| compound | symmetry | theory | heat of formation [eV/atom] |
|---|---|---|---|
| CuO8W2Zn | No. 1 | ML-r2SCAN+U | -1.90 |
| Li2NbO4Ta | No. 6 | ML-r2SCAN+rVV10 | -2.58 |
| RhRu5Sb2 | No. 140 | ML-r2SCAN | 0.08 |
| B2GaInN4 | No. 2 | ML-r2SCAN | -0.66 |
| CaNi9In2 | P4/mbm | ML-r2SCAN | -0.10 |
| As3B4S4 | No. 147 | ML-r2SCAN+rVV10 | -0.34 |
| Ge22O48STc | No. 5 | ML-r2SCAN | -1.70 |
| CsN4ReZr | No. 173 | ML-r2SCAN+rVV10 | -0.79 |
| IrLaPRhSn | No. 129 | ML-r2SCAN | -1.01 |
| stannous carbonate (SnCO3) | No. 62 | ML-r2SCAN+rVV10 | -1.44 |
| Au5Cu18In12Rh15 | No. 31 | ML-r2SCAN | -0.21 |
| CaCl23Sb3Zn3 | No. 160 | ML-r2SCAN+rVV10 | -1.22 |